Q: What does ML-r²SCAN give for a neutral phosphorus monovacancy in Zr11Bi3PPd (P21/m) (phosphorus-rich environment)?
A: The formation energy E_f is 4.4 eV.

Q: What does ML-r²SCAN give for a neutral zinc monovacancy in Zn2Pd2Ba (I4/mmm) (zinc-rich environment)?
A: The formation energy E_f is 1.2 eV.

Q: What does ML-r²SCAN give for a neutral N vacancy in SiNH (Pmn21) (N-rich)?
A: The formation energy E_f is 4.8 eV.

Q: What does ML-r2SCAN+rVV10 give for a neutral oxygen monovacancy in Pd3O3Sn2Sb4 (C2/m) (oxygen-rich environment)?
A: The formation energy E_f is 3.0 eV.

Task: estimate the ML-r2SCAN+rVV10 result for a neutral sodium monovacancy in DyNaS2 (R-3m) (sodium-rich environment).
Answer: formation energy E_f 4.1 eV

Task: estimate the ML-r²SCAN result for a neutral Co vacancy in La4RuCo3 (P4/mmm) (Co-rich).
Answer: formation energy E_f 0.1 eV

Task: estimate the ML-r²SCAN result for a neutral gallium monovacancy in ordered Hf5In2.25Ga0.75 (P31m) (gallium-rich environment).
Answer: formation energy E_f 3.2 eV

Q: What does ML-r²SCAN give for a neutral tellurium monovacancy in NaSrTeF (P4/nmm) (tellurium-rich environment)?
A: The formation energy E_f is 4.4 eV.

Task: estimate the ML-r²SCAN result for a neutral Pd vacancy in La2PdPtAl2 (P1) (Pd-rich).
Answer: formation energy E_f 2.3 eV

Task: estimate the ML-r²SCAN result for a neutral tantalum monovacancy in Ni12TaSi3 (P4/mmm) (tantalum-rich environment).
Answer: formation energy E_f 3.0 eV

Q: What does ML-r2SCAN+rVV10 give for a neutral Br vacancy in K2CaBr6 (P42/mnm) (Br-rich)?
A: The formation energy E_f is 0.5 eV.

Task: estimate the ML-r²SCAN result for a neutral oxygen monovacancy in SiAs2O7 (P21) (oxygen-rich environment).
Answer: formation energy E_f 1.9 eV

Q: What does ML-HSE06 give for a neutral oxygen monovacancy in ZrSrGeO5 (C2/c) (oxygen-rich environment)?
A: The formation energy E_f is 4.0 eV.

Q: What does ML-r2SCAN+U give for a neutral O vacancy in Mn8Te16O33 (P1) (O-rich)?
A: The formation energy E_f is 1.4 eV.

Q: What does ML-r²SCAN give for a neutral O vacancy in As4Ru4O13 (R-3m) (O-rich)?
A: The formation energy E_f is 3.0 eV.

Task: estimate the ML-r²SCAN result for a neutral nitrogen monovacancy in Ir2La3Ge2N3 (I4/mmm) (nitrogen-rich environment).
Answer: formation energy E_f 1.8 eV

Q: What does ML-r²SCAN give for a neutral hafnium monovacancy in Hf5SiN6 (C2/m) (hafnium-rich environment)?
A: The formation energy E_f is 0.8 eV.

Task: estimate the ML-r²SCAN result for a neutral Ag vacancy in Co2Ag3GePS7 (I-42m) (Ag-rich).
Answer: formation energy E_f 0.4 eV

Q: What does ML-r²SCAN give for a neutral oxygen monovacancy in TaSnCrO6 (P-31c) (oxygen-rich environment)?
A: The formation energy E_f is 4.8 eV.

Task: estimate the ML-r2SCAN+rVV10 result for a neutral tellurium monovacancy in Sc2W3O16Te2 (C2/c) (tellurium-rich environment).
Answer: formation energy E_f 6.1 eV

Task: estimate the ML-r²SCAN result for a neutral Ba vacancy in SrBaSn6 (R-3m) (Ba-rich).
Answer: formation energy E_f 2.9 eV

Q: What does ML-r2SCAN+rVV10 give for a neutral sulfur monovacancy in LaBa4Te3As3S9 (C2/c) (sulfur-rich environment)?
A: The formation energy E_f is 1.2 eV.

Task: estimate the ML-r2SCAN+U result for a neutral oxygen monovacancy in Mn3Zn2O8 (C2/m) (oxygen-rich environment).
Answer: formation energy E_f 3.1 eV

Q: What does ML-r2SCAN+rVV10 give for a neutral selenium monovacancy in Pb2K2Se3 (C2/c) (selenium-rich environment)?
A: The formation energy E_f is 2.6 eV.